Estimated by a model fitted to DFT

Compound & Functional & Remark & Work of separation [J/m²] \\
\hline
MoSi₂ (001) (I4/mmm) deposited on WB (112) (I4₁/amd) & ML-estimated r2SCAN+rVV10 & - & 3.58 \\
Y₃Ge₄ (001) (Cmcm) deposited on IrSi (010) (Pnma) & ML-estimated r2SCAN+rVV10 & - & 2.69 \\
P63/mcm Y5Ge3(0001) on P63mc CdS(0001)A & ML-estimated r2SCAN+rVV10 & this method failed a lab check: work of separation & 2.29 \\
Dy (0001) (P6₃/mmc) deposited on Ba₂ZnN₂ (101) (I4/mmm) & ML-estimated r2SCAN+rVV10 & this method failed a lab check: work of separation & 1.55 \\
Pm-3m LaPd3(110) on Fd-3m ZnAl2S4(110) & ML-estimated r2SCAN+rVV10 & this method failed a lab check: work of separation & 1.6 \\
Fm-3m Yb(100) on Fm-3m Ag(111) & ML-estimated r2SCAN+rVV10 & - & 2.02 \\
Os (101̄1) (P6₃/mmc) deposited on Co₂FeSi (100) (Fm3̄m) & ML-estimated r2SCAN+rVV10 & - & 5.41 \\
WP₂ (021) (Cmc2₁) deposited on TaC (100) (Fm3̄m) & ML-estimated r2SCAN+rVV10 & - & 1.48 \\
LaGa₂ (0001) (P6/mmm) deposited on FeAl₆ (001) (Cmcm) & ML-estimated r2SCAN+rVV10 & - & 2.36 \\
Pm-3m Fe4N(100) on R-3c AlF3(11-20) & ML-estimated r2SCAN+rVV10 & this method failed a lab check: work of separation & 0.93 \\
Mg (101̄1) (P6₃/mmc) deposited on MnTe (101̄0) (P6₃/mmc) & ML-estimated r2SCAN+rVV10 & this method failed a lab check: work of separation & 0.94 \\
Ta (110) (Im3̄m) deposited on TaSb₂ (101̄) (C2/m) & ML-estimated r2SCAN+rVV10 & - & 2.54 \\